HfNb2Au3 (P4/mmm) by ML-DFT-r2SCAN -> formation energy -0.30 eV per atom
silicon aluminum calcium oxide glass (Si0.77Al0.2Ca0.03O1.87) by ML-r²SCAN+rVV10 (remark: a learned potential made the glass) -> gravimetric density 2.33 g/cc
Y2Zr12Ga12Ni4Ru (P-4m2) by ML-DFT-r2SCAN -> bulk modulus B_0 120 GPa
a-Cu0.6Y0.4O0.73N0.31 on a monolayer WSe2 substrate by ML-r²SCAN with hybrid band edges (remark: a learned potential made the glass; this method failed a lab check) -> conduction-band offset ΔE_c (Cu0.6Y0.4O0.73N0.31 relative to WSe2) 1.26 eV
SrAg6Sn2 (P4/mmm) by ML-r²SCAN+rVV10 -> estimated electronic band gap 0.00 eV
Sn-Zr-O glass (cation ratio Sn:Zr = 63:37) by ML-r²SCAN+rVV10 (remark: a learned potential made the glass) -> Young's modulus (Y) 131 GPa
tetragonal TiAlN2(001) [rock salt (100)]/tetragonal BiOI(001) stack by ML-r²SCAN+rVV10 with HSE06 band edges (remark: this method failed a lab check) -> Schottky barrier Φ_n -0.68 eV
S-Sr-Se glass (15 at.% Sr and 6 at.% Se, balance S) by ML-r²SCAN+D3 (remark: a learned potential made the glass) -> ΔE_f -0.40 eV per atom